Neural-network predictions for possibly hypothetical materials (not simulated directly):

ML-r2SCAN+rVV10 gives Li(110) on Ni2Si(210) (Co2Si structure) (remark: this method failed a lab check) an interface separation energy of 2.40 J m-2.
ML-r2SCAN+rVV10 gives Zr(0001) on a ZnTiO3(10−14) (ilmenite structure) substrate (remark: this method failed a lab check) an interface separation energy of 3.06 J m-2.
ML-r2SCAN+rVV10 predicts that Co(0001) on MgF2(110) (rutile structure) (remark: this method failed a lab check) has an interface separation energy of 0.61 J m-2.
ML-r2SCAN+rVV10 gives CuPd(110) on Mg-ended KMgF3(001) (cubic perovskite structure) (remark: this method failed a lab check) an interface separation energy of 0.60 J m-2.
ML-r2SCAN+rVV10 gives Al3Sc(111) on a HfO2(100) (polar orthorhombic hafnia structure) substrate (remark: this method failed a lab check) an interface separation energy of 1.43 J m-2.
ML-r2SCAN+rVV10 predicts that Ga(010) on IrO2(101) (rutile structure) (remark: this method failed a lab check) has an interface separation energy of 2.57 J m-2.
ML-r2SCAN+rVV10 predicts that Pb(111) on a Sr-terminated SrSnO3(010) (orthorhombic perovskite structure) substrate (remark: this method failed a lab check) has an interface separation energy of 0.52 J m-2.
ML-r2SCAN+rVV10 predicts that Fe(110) on a WC-terminated W2C(110) (ζ-Fe2N structure) substrate (remark: this method failed a lab check) has an interface separation energy of 4.54 J m-2.
ML-r2SCAN+rVV10 predicts that Ir(001) on a Ti-terminated Ti3SiC2(0001) (312 MAX structure) substrate (remark: this method failed a lab check) has an interface separation energy of 6.54 J m-2.
ML-r2SCAN+rVV10 predicts that Ag(001) on MoB2(10−14) (rhombohedral MoB2 structure) (remark: this method failed a lab check) has an interface separation energy of 2.35 J m-2.
ML-r2SCAN+rVV10 gives Hf(0001) on a SiO2(0001) (quartz structure) substrate (remark: this method failed a lab check) an interface separation energy of 0.38 J m-2.
ML-r2SCAN+rVV10 predicts that Rh(001) on a Ti-terminated Ti2AlN(0001) (211 MAX structure) substrate (remark: this method failed a lab check) has an interface separation energy of 6.56 J m-2.
ML-r2SCAN+rVV10 predicts that Zn(0001) on NaF(001) (rock salt structure) (remark: this method failed a lab check) has an interface separation energy of 0.31 J m-2.
ML-r2SCAN+rVV10 gives CuZn(110) on a Ca-terminated CaSnO3(010) (orthorhombic perovskite structure) substrate (remark: this method failed a lab check) an interface separation energy of 0.89 J m-2.
ML-r2SCAN+rVV10 predicts that Pd(111) on a Ti-terminated Ti3SiC2(0001) (312 MAX structure) substrate (remark: this method failed a lab check) has an interface separation energy of 5.64 J m-2.
ML-r2SCAN+rVV10 predicts that Co(0001) on a CaMoO4(001) (scheelite structure) substrate (remark: this method failed a lab check) has an interface separation energy of 0.88 J m-2.